Ge₃TeS₂ (space group No. 5) by ML-r²SCAN and r²SCAN+rVV10 -> highest polar longitudinal frequency 344 cm-1
Hf₂Pt₃Rh (space group No. 99) by ML-r2SCAN -> permittivity at 633 nm (ε2) 15
Cs₂Ge(IO₃)₆ (space group No. 148) by ML-r²SCAN + SOC -> valence spin splitting 0.0 meV
BiSc₆Se₂S₃ (space group No. 12) by ML-r²SCAN+rVV10 -> volume 20 Å³/atom
Mg3In4Cu4S11 (space group P-1) by ML-r2SCAN -> predicted least direct gap with spin-orbit coupling 0.8 eV
VNi₃PdRh (space group No. 2) by ML-r2SCAN -> resistivity times mean free path along worst axis 16 ×10⁻¹⁶ Ω m²
SrNiCr₂O₈ (space group No. 17) by ML-r²SCAN+U shifted to the HSE06 gap -> direct absorption at 589 nm 0 per μm
Cs₂RbBi (space group No. 194) by ML-r²SCAN + SOC -> valence spin splitting 0.0 meV
MgGeO₂F₂ (space group No. 51) by ML-r2SCAN -> volume 10 Å³/atom
Mn2ZrSe6 (space group C2/m) by ML-r²SCAN+rVV10 -> Curie Weiss temperature 167 K
Co₆Ni₁₅Ge₅Pt₇ (space group No. 51) by ML-r2SCAN -> width of hyperbolic range 0.00 eV
Cd₂TeS (space group No. 33) by ML-r²SCAN+rVV10 -> cohesive energy 2.7 eV/atom
CaRh2(Sb2O7)2 (space group P-1) by ML-r2SCAN -> vibrational free energy (600 K) -30 meV/atom
Y₂Ti₇Mn₄Ge₃O₂₄ (space group No. 81) by ML-r²SCAN+U and HSE06 -> largest harvesting figure 3.0 GPa
Pt₆CuSn (space group No. 225) by ML-r2SCAN -> Poisson ratio 0.37
MoSi₂(001) covered by Ru(0001) by ML-r²SCAN+rVV10 -> spacing 1.9 Å